These calculated values have been blurred a little, so none is exact

We ran approximate HSE06 on a nearest-neighbor pair of an extra, interstitial F atom and a Zr_Hf substitution in m-HfO2 (remark: Zr_Hf–F_i(+1) can rearrange into a lower defect; Zr_Hf–F_i can rearrange into a lower defect; F_i(+1) can rearrange into a lower defect; F_i can rearrange into a lower defect) and found that its defect-pair binding energy for Zr_Hf(0) + F_i(+1) → Zr_Hf–F_i(+1) is 0.12 eV.